Estimates for ideal, clean interfaces

Task: estimate the ML-r²SCAN+rVV10 result for the Cd (0001)/KBr (110) interface (remark: this method failed a lab check: a work of adhesion's change between two substrates).
Answer: work of interfacial separation per unit area 0.3 J/m2

Q: What does ML-r²SCAN+rVV10 give for hexagonal YGa$_{2}$ (10-11) grown on cubic RuAl (100)?
A: The interface separation energy is 4.6 J/m2.

Task: estimate the ML-r²SCAN+rVV10 result for the CuPd (110)/C-terminated Ti$_{3}$AlC (111) interface (remark: this method has passed no lab check, and failed one on pairs that react).
Answer: work of interfacial separation per unit area 3.8 J/m2

Task: estimate the ML-r²SCAN+rVV10 result for trigonal Co$_{2}$AlSi$_{2}$ (01-11) grown on orthorhombic Bi$_{2}$TeO$_{5}$ (100) (remark: this method failed a lab check: work of separation).
Answer: interface separation energy 0.9 J/m2

Q: What does ML-r²SCAN+rVV10 give for hcp Os (10-10) grown on tetragonal Bi$_{2}$O$_{2}$Te (101) (remark: this method failed a lab check: work of separation)?
A: The interface separation energy is 2.1 J/m2.

Q: What does ML-r²SCAN+rVV10 give for the Co (0001)/Zr-terminated SrZrO$_{3}$ (010) interface (remark: this method failed a lab check: a work of adhesion's change between two substrates)?
A: The work of interfacial separation per unit area is 1.5 J/m2.

Q: What does ML-r²SCAN+rVV10 give for D022 NbGa$_{3}$ (001) grown on orthorhombic BaCO$_{3}$ (101) (remark: this method failed a lab check: work of separation)?
A: The interface separation energy is 0.6 J/m2.

Q: What does ML-r²SCAN+rVV10 give for rock-salt TbAs (100) grown on rhombohedral Ni$_{3}$Se$_{2}$ (01-12)?
A: The interface separation energy is 0.8 J/m2.

Q: What does ML-r²SCAN+rVV10 give for cubic ScPt$_{3}$ (100) grown on cubic ZrIr$_{3}$ (111)?
A: The interface separation energy is 4.2 J/m2.

Task: estimate the ML-r²SCAN+rVV10 result for the Na (110)/YSi (010) interface (remark: this method has passed no lab check, and failed one on pairs that react).
Answer: work of interfacial separation per unit area 0.7 J/m2

Q: What does ML-r²SCAN+rVV10 give for cubic FeNi$_{3}$ (100) grown on monoclinic MgMoO$_{4}$ (110) (remark: this method failed a lab check: work of separation)?
A: The interface separation energy is 1.1 J/m2.

Task: estimate the ML-r²SCAN+rVV10 result for P-3m1 SnSe2(0001) on C2/c Bi2Ti4O11(201).
Answer: interface separation energy 0.2 J/m2

Task: estimate the ML-r²SCAN+rVV10 result for orthorhombic SrGa$_{2}$Te$_{4}$ (110) grown on hexagonal InGaO$_{3}$ (10-10).
Answer: interface separation energy 1.1 J/m2

Q: What does ML-r²SCAN+rVV10 give for cubic TaN (100) grown on hexagonal Na$_{3}$Sb (0001) (remark: this method failed a lab check: work of separation)?
A: The interface separation energy is 0.6 J/m2.

Task: estimate the ML-r²SCAN+rVV10 result for cubic ZrIr$_{3}$ (110) grown on cubic Ta$_{3}$Al$_{2}$C (110).
Answer: interface separation energy 5.8 J/m2

Q: What does ML-r²SCAN+rVV10 give for hexagonal NdGa$_{2}$ (10-11) grown on TaN (10-10) [P-62m]?
A: The interface separation energy is 3.2 J/m2.